compound; space group; system; functional; remark; defect formation energy of the 0 charge state for E_F at the valence band edge [eV]
monoclinic cadmium tetraphosphide; P2₁/c; arsenic dopant on a phosphorus site, in the growth environment that most promotes this defect; ML-r²SCAN with HSE06 band edges; further charges may be stable; 0.06
cubic magnesium zinc sulfide Mg₃ZnS₄; P4̄3m; aluminum dopant on a zinc site, in the growth environment that most promotes this defect; ML-r²SCAN with HSE06 band edges; further charges may be stable; 1.31
trigonal strontium calcium oxide SrCa₂O₃; P3̄m1; fluorine dopant on an oxygen site, in the growth environment that most promotes this defect; ML-r²SCAN with HSE06 band edges; further charges may be stable; 1.50
scheelite-type CaZnF₄; -; lithium dopant on a zinc site, in the growth environment that most promotes this defect; ML-r²SCAN with HSE06 band edges; further charges may be stable; 1.77